ML estimates for possibly hypothetical materials.

| formula | symmetry | theory | Young's modulus [GPa] |
|---|---|---|---|
| cubic CoOs3As4 | Im-3m | ML-r²SCAN | 204 |